Estimated by a model fitted to DFT

monoclinic HfO2, O-site N with an adjacent O vacancy in the -1 charge state | ML-estimated HSE06 | diffusion barrier: 3.17 eV
WSe2, Be_i [+2], bulk 2H | ML-predicted r2SCAN | diffusion barrier: 0.93 eV
diamond cubic Si (Fd-3m), In on Si's site next to Zn on Si's site | ML-predicted HSE06 (remark: shallow levels aren't counted) | ε(+1/0) above the valence band maximum: 0.01 eV
HfSiO4, Te substituting O and migrating via a O vacancy in the -2 charge state, zircon-type | surrogate r2SCAN | migration energy: 4.52 eV
cubic Y2O3 (Ia-3), complex of Si substituting for Y and W in place of one Y atom | surrogate HSE06 | binding energy for E_F pinned at mid-gap: 0.53 eV
m-ZrO2, Cl_O-Hf_Zr pair | ML-HSE06 | binding energy (attraction positive) for Cl_O(-1) + Hf_Zr(0) → Cl_O–Hf_Zr(-1): 0.16 eV
sphalerite ZnSe, N substituting for Se next to S substituting for Se | ML-predicted HSE06 | binding energy for all-neutral constituents: 0.09 eV
Ge-I, single Zn atom replacing Ge and interstitial Mn on neighbouring sites | surrogate HSE06 | binding energy (positive if they attract) (between neutral defects): 2.32 eV
bulk hexagonal BN, Na occupying one B site in the first coordination shell of interstitial F | ML-predicted HSE06 | binding energy (positive if they attract) (between neutral defects): 3.04 eV
wurtzite AlN, K-on-Al substitution in the first coordination shell of an extra Cl atom between lattice sites | surrogate HSE06 | binding energy (positive if they attract) (K_Al(0) + Cl_i(+1) → K_Al–Cl_i(+1)): 1.2 eV
zinc-blende SiGe, Ga_Si-Mn_Ge pair, an ordered alloy | surrogate HSE06 | binding energy in the neutral charge state: 0.92 eV
bulk 2H-WS2, P substituting for W directly beside the Si_W substitutional defect | estimated HSE06 | energy gain upon P_W(-1) + Si_W(-1) → P_W–Si_W(-2): -0.24 eV
wurtzite GaN, single W atom replacing Ga directly beside an extra Mn atom between lattice sites | estimated HSE06 | defect-pair binding energy for W_Ga(+2) + Mn_i(+2) → W_Ga–Mn_i(+4): -1.35 eV
3C-SiC, interstitial Sn atom, q = 0 | ML-HSE06 | diffusion barrier: 2.15 eV
β-Ga2O3, 1NN complex of a vacancy left by a missing Ga atom with Mo at a site normally held by Ga | estimated HSE06 (remark: shallow levels aren't counted) | +2/+1 thermodynamic level (from VBM): 0.95 eV
α-Al2O3, Mn on the Al site beside F replacing an O atom | ML-estimated HSE06 | binding energy (positive if they attract) (Fermi level at mid-gap): 0.81 eV